Predictions of a model fitted to DFT (not simulated directly).

ML-r²SCAN gives Nb12VZn3 (Pmmn) a spin polarisation of current of -2 %.
ML-r²SCAN gives Ir3Ni (Pmmm) a spin polarisation of current of -10 %.
ML-r²SCAN predicts that FePdTe2 (Pc) has a spin polarisation of current of 34 %.
ML-r²SCAN predicts that As8Ca2Ni12SrTe (P2) has a spin polarisation of current of 12 %.
ML-r²SCAN predicts that NiSV3 (P2_1/m) has a spin polarisation of current of 2 %.
ML-r2SCAN+rVV10 predicts that AuCr6S16Se6V5 (P4/mmm) has a spin polarisation of current of 25 %.
ML-r²SCAN gives InNi6Si2 (I-42m) a spin polarisation of current of 23 %.
ML-r²SCAN gives Fe2In (Fd-3m) a spin polarisation of current of 70 %.
ML-r2SCAN+rVV10 gives CaSrCuAl (R3m) a spin polarisation of current of -5 %.
ML-r²SCAN gives AlNiS3 (C2/m) a spin polarisation of current of 94 %.
ML-r²SCAN predicts that Cr2Ir3Ti (Cmcm) has a spin polarisation of current of -1 %.
ML-r²SCAN gives Co17N3Tm2 (R-3m) (remark: 4f moments left out) a spin polarisation of current of 57 %.
ML-r²SCAN gives Y2MnLi6 (Fm-3m) a spin polarisation of current of -2 %.
ML-r²SCAN predicts that TbMnC2 (Amm2) (remark: 4f moments left out) has a spin polarisation of current of 2 %.
ML-r²SCAN gives Al2CoGeIr2Mn2 (P-4m2) a spin polarisation of current of 44 %.
ML-r²SCAN gives Nb7Fe8SiRu4 (P21/m) a spin polarisation of current of -1 %.